These calculated values have been blurred a little, so none is exact

At the approximate HSE06 level, N$_{O}$-Fe$_{Ga}$ in beta-gallium sesquioxide (C2/m, No. 12) (remark: the host may rearrange around Fe_Ga–N_O(+4); Fe_Ga–N_O(+4) may not be converged; Fe_Ga–N_O(+2) has rearranged away from the named sites; the host may rearrange around Fe_Ga–N_O(+2)) shows an ε(4+/2+) − E$_v$ of 1.36 eV. According to approximate HSE06, a vacancy of O next to a vacancy of O in rutile GeO2 (P42/mnm) has an ε(+/0) − E$_v$ of 3.3 eV. According to approximate HSE06, C$_{Si}$-B$_{Si}$ in beta-trisilicon tetranitride has an ε(−/2−) − E$_v$ of 4.53 eV. At the approximate HSE06 level, Si$_{Y}$-Si$_{Y}$ in cubic yttrium sesquioxide (Ia$\bar{3}$, No. 206) (remark: the host may rearrange around Si_Y–Si_Y(0)) shows an ε(2+/0) − E$_v$ of 5.04 eV. According to approximate HSE06, S on N's site next to S on N's site in wurtzite AlN (P63mc) has an acceptor ionization energy (0/−) of 5.6 eV. According to approximate HSE06, Cu$_{Ga}$-Be$_{Ga}$ in zinc-blende gallium monoarsenide has an ε(−/2−) − E$_v$ of 0.12 eV. At the approximate HSE06 level, a Vac$_{Ca}$ center in cubic calcium difluoride shows an ε(−/2−) − E$_v$ of 1.71 eV. At the approximate HSE06 level, Al on Ti's site next to Y on Ti's site in anatase TiO2 (I41/amd) (remark: the host may rearrange around Al_Ti–Y_Ti(+1); a lower state of Al_Ti–Y_Ti(+1) may be missing) shows an ε(+/0) − E$_v$ of 1.27 eV. According to approximate HSE06, Ti$_{Zr}$-Sc$_{Zr}$ in monoclinic zirconium(IV) oxide has an ε(−/2−) − E$_v$ of 3.62 eV. At the approximate HSE06 level, Li on Mg's site next to N on O's site in MgO (Fm-3m) shows an acceptor ionization energy (0/−) of 1.74 eV. According to approximate HSE06, Vac$_{Ga}$-C$_{N}$ in hexagonal gallium mononitride (remark: C_N–v_Ga(+4) can rearrange into a lower defect; C_N–v_Ga(+2) can rearrange into a lower defect; C_N–v_Ga can rearrange into a lower defect) has an ε(4+/2+) − E$_v$ of 0.14 eV. At the approximate HSE06 level, Ta on Hf's site next to interstitial H in HfO2 (Pca21) shows an ε(−/2−) − E$_v$ of 5.28 eV.